Calculated results with some random noise added

At the approximate HSE06 level, Al on Zr's site next to Cl on O's site in monoclinic ZrO2 (space group P21/c) shows an E_b ((Al_Zr-Cl_O)⁰ from Al_Zr¹⁻ + Cl_O¹⁺, isolated defects minus complex) of 1.61 eV.

At the approximate HSE06 level, a Zr atom occupying a Hf lattice site complexed with an O self-interstitial (Zr_Hf–Oᵢ) in ferroelectric orthorhombic hafnium(IV) oxide (remark: the host may rearrange around Zr_Hf–O_i(+2); the host may rearrange around O_i(+2)) shows an E_b ((Zr_Hf-Oᵢ)²⁺ from Zr_Hf⁰ + Oᵢ²⁺, isolated defects minus complex) of -0.25 eV.